crystal & space group & system & functional & remark & result \\
\hline
LaNi2Ge & Pmmn & - & ML-r²SCAN & - & daylight through a 10 nm film 29 % \\
AlRh4Pd & F-43m & - & ML-r²SCAN & - & interband ε2 (1 eV) 69 \\
ZrCo$_2$B$_2$ (zirconium cobalt boride) & I4/mmm & - & ML-r²SCAN & - & elastic constant (C66) 238 GPa \\
titania (TiO$_2$) & P2$_1$/c & thulium-on-titanium substitution (Tm$_{\mathrm{Ti}}$) & ML-HSE & further charges may be stable; 4f levels left out & transition level below conduction band (+1/0) 3.5 eV \\